These calculated values have been blurred a little, so none is exact.

Property: minimum energy found with respect to the nearest pair for charge +4 and defect–defect distance 3.23 Å; system: an oxygen vacancy adjacent to substitutional tin on the zinc site (V_{O}–Sn_{Zn}) in zinc oxide (remark: Sn_Zn–v_O(+4) may not be converged); approximate r²SCAN value: -0.42 eV.
The approximate r²SCAN value of the minimum energy found with respect to the nearest pair for charge 0 and defect–defect distance 3.61 Å for N on O's site next to Sb on Sn's site in rutile SnO2 (P42/mnm) is 0.43 eV.
Applied to a zirconium vacancy adjacent to substitutional phosphorus on the silicon site (V_{Zr}–P_{Si}) in zircon (ZrSiO4) (remark: P_Si–v_Zr can rearrange into a lower defect), approximate r²SCAN gives the minimum energy found with respect to the nearest pair for charge -3 and defect–defect distance 4.68 Å as 0.55 eV.
The approximate r²SCAN minimum energy found with respect to the nearest pair for charge +1 and defect–defect distance 4.71 Å for substitutional carbon adjacent to substitutional bismuth (C_{Ge}–Bi_{Ge}) in germanium is about 0.0 eV.
According to approximate r²SCAN, the minimum energy found with respect to the nearest pair for charge +2 and defect–defect distance 4.77 Å for Cl on S's site next to F on S's site in 2H-MoS2 (P63/mmc) (remark: Cl_S–F_S(+2) has its parts in two layers) equals about 0.29 eV.
According to approximate r²SCAN, the minimum energy found with respect to the nearest pair for charge +2 and defect–defect distance 3.92 Å for substitutional niobium on the hafnium site adjacent to substitutional fluorine on the oxygen site (Nb_{Hf}–F_{O}) in monoclinic hafnia (P21/c) equals about -0.17 eV.
[approximate r²SCAN] The minimum energy found with respect to the nearest pair for charge -1 and defect–defect distance 4.22 Å for Al on Y's site next to N on O's site in cubic Y2O3 (Ia-3) is 0.08 eV.
For substitutional indium adjacent to substitutional carbon (In_{Ge}–C_{Ge}) in germanium, the minimum energy found with respect to the nearest pair for charge -1 and defect–defect distance 5.68 Å at the approximate r²SCAN level of theory is 0.71 eV.
As for Al on Ga's site next to Si on Ga's site in beta-Ga2O3 (C2/m), the minimum energy found with respect to the nearest pair for charge +1 and defect–defect distance 4.47 Å with approximate r²SCAN comes out at 0.0 eV.
Turning to O on N's site next to P on Si's site in beta-Si3N4 (P63/m), the approximate r²SCAN minimum energy found with respect to the nearest pair for charge +2 and defect–defect distance 3.91 Å amounts to about -0.9 eV.
